Estimated by a model fitted to DFT

- Zr₅Si₃(101̄1)/tin selenide (100) [Pnma] junction: ML-predicted r2SCAN+rVV10 (remark: this method failed a lab check: work of separation) W_sep 1.93 J m-2
- lead selenide (110)/SrCaGe(100) junction: ML-predicted r2SCAN+rVV10 W_sep 1.08 J m-2
- W-terminated ditungsten boride (001) (CuAl2 type) with a CuAu(101) overlayer: ML-predicted r2SCAN+rVV10 (remark: this method has passed no lab check, and failed one on pairs that react) W_sep 4.17 J m-2
- Pd₄Se(001)/bismuth ruthenate (100) junction: ML-predicted r2SCAN+rVV10 W_sep 2.12 J m-2
- Fm-3m Pt(111) on P-3m1 Pr2O2Se(0001): ML-predicted r2SCAN+rVV10 (remark: this method failed a lab check: work of separation) W_sep 1.49 J m-2
- RuGa₂(010)/indium phosphide (111)A junction: ML-predicted r2SCAN+rVV10 W_sep 1.98 J m-2
- Nb₃Pt(110)/RbHoO₂(101̄4) junction: ML-predicted r2SCAN+rVV10 (remark: this method failed a lab check: work of separation) W_sep 1.77 J m-2
- ditungsten carbide (010)/beryllium(101̄0) junction: ML-predicted r2SCAN+rVV10 W_sep 4.19 J m-2
- KAgO(110)/ditellurium pentoxide (001) junction: ML-predicted r2SCAN+rVV10 W_sep 0.44 J m-2
- R-3c Al2O3(11-23) on R-3m RbHoO2(10-14): ML-predicted r2SCAN+rVV10 W_sep 1.88 J m-2
- titanium monoxide (001)/SrSn(010) junction: ML-predicted r2SCAN+rVV10 W_sep 1.29 J m-2
- C2/m Pt3Si(11-1) on Cmcm YGe3(010): ML-predicted r2SCAN+rVV10 W_sep 3.24 J m-2
- Pm-3m Pd3Sn(111) on P213 PdGa(110): ML-predicted r2SCAN+rVV10 W_sep 2.53 J m-2
- cobalt chromite (100)/lead selenide (110) junction: ML-predicted r2SCAN+rVV10 W_sep 1.1 J m-2
- ruthenium(0001)/ditantalum boride (001) junction: ML-predicted r2SCAN+rVV10 W_sep 5.73 J m-2
- Cu₂HgSiTe₄(110)/rubidium azide (112) junction: ML-predicted r2SCAN+rVV10 W_sep 0.46 J m-2
- scandium diboride (101̄1)/platinum monogermanide (011) junction: ML-predicted r2SCAN+rVV10 W_sep 2.42 J m-2
- platinum(111)/V₃Sn(100) junction: ML-predicted r2SCAN+rVV10 W_sep 4.97 J m-2
- yttrium monosilicide (111)/neodymium oxysulfide (0001) junction: ML-predicted r2SCAN+rVV10 (remark: this method failed a lab check: work of separation) W_sep 1.12 J m-2
- NbGa₃(101)/ditantalum nitride (112̄1̄) junction: ML-predicted r2SCAN+rVV10 W_sep 3.56 J m-2
- cuprous oxide (111) (cuprite type) with an iron(110) overlayer: ML-predicted r2SCAN+rVV10 (remark: this method failed a lab check: a work of adhesion's change between two substrates) W_sep 2.68 J m-2
- P-43m Cu3VSe4(110) on Pa-3 PtP2(100): ML-predicted r2SCAN+rVV10 W_sep 0.95 J m-2
- tantalum monoboride (001)/Cu₃Al(001) junction: ML-predicted r2SCAN+rVV10 W_sep 4.11 J m-2
- strontium metatantalate (100)/strontium metaniobate (010) junction: ML-predicted r2SCAN+rVV10 W_sep 1.89 J m-2
- cubic zirconia(111)/gallium fluoride (0001) junction: ML-predicted r2SCAN+rVV10 W_sep 1.34 J m-2
- BaAgP(101̄0)/actinium oxybromide (001) junction: ML-predicted r2SCAN+rVV10 W_sep 0.35 J m-2
- Im-3m W(110) on R3c BaB2O4(11-20): ML-predicted r2SCAN+rVV10 (remark: this method failed a lab check: work of separation) W_sep 1.07 J m-2
- SrPd₂(100)/Co₂MnAl(110) junction: ML-predicted r2SCAN+rVV10 W_sep 2.77 J m-2
- hafnium dihydride (101)/Cr₃C(010) junction: ML-predicted r2SCAN+rVV10 W_sep 3.95 J m-2
- Pm-3n Nb3Au(110) on P-6m2 WC(11-20): ML-predicted r2SCAN+rVV10 W_sep 5.2 J m-2
- Fd-3m HfW2(100) on P42/mnm V8N(110): ML-predicted r2SCAN+rVV10 W_sep 4.9 J m-2
- BaCu₂Se₂(100)/silver aluminum selenide (110) junction: ML-predicted r2SCAN+rVV10 W_sep 1 J m-2